# Learned estimates of DFT results for real and hypothetical materials (not simulated directly)

compound & space group & theory & remark & result \\
\hline
CaZrO3/KNbO3 on Ba0.5Sr0.5Sn0.25Ge0.75O3(001) & - & an ML model of a dielectric-dependent hybrid + SOC & this method failed a lab check & valence-band edge of CaZrO$_3$ above that of KNbO$_3$ -0.32 eV \\
KTa$_x$Sb$_{1-x}$O$_3$ (x = 0.5)/SrTiO$_3$ heterojunction grown on NaNbO$_3$(001) & - & an ML model of a dielectric-dependent hybrid + SOC & this method failed a lab check & valence-band edge of KTa$_{0.5}$Sb$_{0.5}$O$_3$ above that of SrTiO$_3$ -0.95 eV \\
Ti(10$\bar{1}$1)/monolayer α-In$_2$Se$_3$ (tetrahedral In down) & - & ML-r2SCAN+rVV10 with HSE06 band edges & this method failed a lab check & electron Schottky barrier 0.44 eV \\
BaY$_2$Te$_4$ & P2/m & ML-HSE06 & - & predicted E$_{gap}$ 1.36 eV \\
WFe4Co3Be16 & P-43m & ML-r2SCAN & - & predicted E$_{gap}$ 0.00 eV \\
amorphous yttrium phosphorus oxide (P/(Y+P) = 0.35) & - & ML-r2SCAN+rVV10 & a learned potential made the glass & dens. 4.41 g/cm^3 \\
Ba$_6$MnO$_8$ & Fm$\bar{3}$m & ML-r2SCAN+U & - & hole mass 1.48 m₀ \\
C$_{15}$H$_{14}$FeO$_4$ & Cc & ML-r2SCAN+rVV10 & - & shear elastic modulus 5.8 GPa \\
Ti3Sb9Te4Se8 & P-3m1 & ML-r2SCAN+D4 & - & B$_0$ 28.6 GPa \\
BaGeSe$_3$ (011) & Pnma & ML-r2SCAN & - & ionization potential 5.13 eV \\
RuBe$_2$H$_6$ & C2/m & ML-r2SCAN & - & ion-clamped dielectric constant 4.47 \\
a-YON (47.1 at.% Y, 17.5 at.% O and 35.4 at.% N) & - & ML-r2SCAN+rVV10 & a learned potential made the glass & modulus of elasticity 99 GPa \\
ErOs2Ge2 & I4/mmm & ML-r2SCAN & - & room-temperature resistivity 26.1 μΩ cm \\
Pbca PdS2(001) on C2/m Al2O3(100) & - & ML-r2SCAN+rVV10 with HSE06 band edges & - & valence-band edge of PdS$_2$ above that of Al$_2$O$_3$ 2.49 eV \\
amorphous Si80H15C5 at 1.875 g/cm³ & - & ML-r2SCAN+rVV10 & a learned potential made the glass & formation energy E$_f$ 0.30 eV/atom \\
amorphous aluminum phosphorus oxide (P/(Al+P) = 0.12) & - & ML-r2SCAN+rVV10 & a learned potential made the glass & dens. 3.04 g/cm^3 \\